Surrogate-model predictions

ML-estimated DFT-HSE06 predicts that diffusion of Ca-site Y via Ca vacancies in fluorite-type CaF₂ [Fm3̄m] (singly negative) has a migration barrier of 2.59 eV.

estimated DFT-HSE06 gives interstitial Bi diffusion in zircon-type HfSiO₄ [I4₁/amd] (singly positive) a migration barrier of 0.43 eV.

ML-DFT-HSE06 predicts that the Ru_Si–Hᵢ center in 4H-SiC has a binding energy (positive if they attract) (Ru_Si(-1) + H_i(-1) → Ru_Si–H_i(-2)) of 0.26 eV.

ML-predicted DFT-HSE06 predicts that the As_O–Va_Hf center in monoclinic HfO₂ [P2₁/c] has a binding energy (positive if they attract) (between neutral defects) of 7.01 eV.

ML-estimated DFT-r2SCAN gives interstitial Sr diffusion in wurtzite AlN [P6₃mc] (doubly positive) a migration barrier of 1.13 eV.

ML-estimated DFT-HSE06 gives the Si_Ga–Cᵢ center in α-GaN a binding energy (positive if they attract) (Si_Ga(+1) + C_i(+2) → Si_Ga–C_i(+3)) of -0.93 eV.

ML-predicted DFT-HSE06 gives Se on P's site next to interstitial Li in zinc-blende GaP [F-43m] (remark: shallow levels aren't counted) a transition level above valence band (+2/0) of 2.1 eV.

ML-DFT-HSE06 predicts that the P_O–Zn_Zr center in m-ZrO₂ has a binding energy (positive if they attract) (Fermi level at the host's own trapped hole's level) of 2.15 eV.

ML-DFT-r2SCAN gives diffusion of Si-site Fe via Si vacancies in diamond-cubic Si [Fd3̄m] (singly positive) a migration barrier of 1.32 eV.

surrogate DFT-HSE06 predicts that interstitial Cl next to interstitial Cu in α-Al2O3 [R-3c] (remark: shallow levels aren't counted) has a transition level above valence band (+3/+2) of 2.03 eV.

surrogate DFT-HSE06 predicts that Al on Ga's site next to interstitial Cr in InGaZnO4 [P2/m] (an ordered alloy) has a binding energy (positive if they attract) (Al_Ga(0) + Cr_i(+1) → Al_Ga–Cr_i(+1)) of 0.07 eV.

ML-predicted DFT-r2SCAN predicts that diffusion of Y-site Mn via Y vacancies in rhombohedral YOF [R3̄m] (singly positive) has a migration barrier of 3.48 eV.

ML-DFT-HSE06 gives the Ga_Ti–P_O center in rutile TiO₂ a binding energy (positive if they attract) (Fermi level at mid-gap) of 1.02 eV.

surrogate DFT-HSE06 predicts that the Ag_La–Sn_La center in A-La₂O₃ has a binding energy (positive if they attract) (Fermi level at mid-gap) of 0.53 eV.

ML-DFT-HSE06 gives the La_Zn–Nᵢ center in wurtzite ZnO (remark: shallow levels aren't counted) a transition level above valence band (+1/0) of 1.09 eV.

ML-estimated DFT-HSE06 gives the Cd_Y–Hf_Y center in C-type Y₂O₃ (remark: shallow levels aren't counted) a transition level above valence band (+2/+1) of 0.5 eV.